According to ML-r2SCAN+rVV10 with HSE06 band edges, BaO(100) contacted by Mn₃Ga(001), fit 2 (remark: this method failed a lab check) has an n-type SBH of 0.34 eV.
At the ML-r2SCAN+rVV10 with HSE06 band edges level, the Ir(111)/Y₂O₃(110) (bixbyite type) interface shows an n-type SBH of 2.86 eV.
According to ML-DFT (r2SCAN), Se and Ti on each other's sites in Ti2Se (C2/m) (charge: 0) has an energy cost of swapping two nearby atoms of 3.75 eV.
At the ML-r2SCAN+rVV10 level, Ba2OS (R3m) shows a hole effective mass of 1.81 m_0.